Estimated by a model fitted to DFT

1. Pd (111) deposited on WSi-terminated W5Si3-structured W₅Si₃ (110): ML-predicted r2SCAN+rVV10 (remark: this method has passed no lab check, and failed one on pairs that react) work of separation W_sep 4.75 J/m²
2. face-centered cubic Rh (100) on top of cubic NaCl (100): ML-predicted r2SCAN+rVV10 (remark: this method failed a lab check: work of separation) work of separation W_sep 0.63 J/m²
3. trigonal SrSb₂O₆ (10-12) on top of tetragonal Cu₂WS₄ (001): ML-predicted r2SCAN+rVV10 work of separation W_sep 0.3 J/m²
4. rhombohedral NaInSe₂ (10-14) on top of tetragonal Ba₂SnO₄ (001): ML-predicted r2SCAN+rVV10 work of separation W_sep 0.75 J/m²
5. cubic HfW₂ (110) on top of Chevrel-phase Mo₃Te₄ (10-11): ML-predicted r2SCAN+rVV10 work of separation W_sep 2.49 J/m²
6. tetragonal TiAl₃ (101) on top of tetragonal Cu₂ZnSiTe₄ (103): ML-predicted r2SCAN+rVV10 (remark: this method failed a lab check: work of separation) work of separation W_sep 1.95 J/m²
7. body-centered cubic Nb (110) on top of trigonal La₂O₃ (0001): ML-predicted r2SCAN+rVV10 (remark: this method failed a lab check: work of separation) work of separation W_sep 1.59 J/m²
8. P-3m1 CaMg2As2(10-11) on Pnnm In4Se3(010): ML-predicted r2SCAN+rVV10 work of separation W_sep 0.37 J/m²